Mg(VSe)4(PSe4)4 (P1) by ML-r2SCAN+U → hole mass 5 m_e
AsClCu$_2$O$_4$ (P2$_1$/m, monoclinic) by ML-r²SCAN → mean electron effective mass 10 m_e